ML estimates for known or invented materials (not calculations)

Compound	Symmetry	System	Method	Remark	Result
glassy TiMgOxNy (Ti:Mg = 71:29, O:N = 50:50)	-	-	ML-r2SCAN+rVV10	a learned potential made the glass	density (d) 3.85 g/cm3
MgInO(BO3) warwickite	-	-	ML-HSE06	-	optical dielectric constant 3.14
YRh5 on a Ga2AsSb(110) substrate	-	-	ML-r2SCAN	-	interfacial energy -0.90 J/m²
Ba2PtSn6(100) surface	Amm2	-	ML-r2SCAN+rVV10	-	specific surface energy 0.73 J/m²
amorphous Te44Sb17Se39	-	-	ML-r2SCAN+rVV10	a learned potential made the glass	formation energy 0.00 eV atom⁻¹
glassy As7N27Nb17Ni49	-	-	ML-r2SCAN	a learned potential made the glass	density (d) 7.52 g/cm3
rhombohedral RbHoSe2(10-14)/cubic OsSi(100) interface, coincidence cell 2	-	-	ML-r2SCAN+rVV10	this method failed a lab check	ideal work of separation (W_sep) 1.36 J/m²
film of SnSe(010) [Cmcm] on orthorhombic Ta3N5(001)	-	-	ML-r2SCAN+rVV10 with HSE06 band edges	-	VBO (SnSe relative to Ta3N5) 1.16 eV
MgCo3	Pm-3m	(221) surface	ML-r2SCAN+rVV10	-	vacuum work function 4.00 eV
RbBaYIn6O12	P2_1	-	ML-r2SCAN	-	B_0 118 GPa
Tc3Ti electrode on a-HfO2, interfacial oxygen 2 nm⁻²	-	-	ML-r2SCAN	a learned potential made the glass; this method failed a lab check	EWF 4.14 eV
LaMg8Al4	I4/mmm	neutral missing Mg atom, μ_Mg at the Mg-rich limit	ML-r2SCAN	-	E_f 0.70 eV
HgZnSeI2	Cm	-	ML-r2SCAN and r2SCAN+rVV10	-	static k value 10.2
Sb(0001) in contact with Hf-terminated SrHfO3(010) (orthorhombic perovskite type)	-	-	ML-r2SCAN+rVV10	this method failed a lab check	separation work 0.43 J/m²
glassy Al58B42 (ρ = 2.424 g/cm³)	-	-	ML-r2SCAN+rVV10	a learned potential made the glass	E-modulus 167 GPa
Cmmm Ta5B6(010) on Cmc21 Si2N2O(100)	-	-	ML-r2SCAN+rVV10 with HSE06 band edges	this method failed a lab check	n-type barrier height 3.92 eV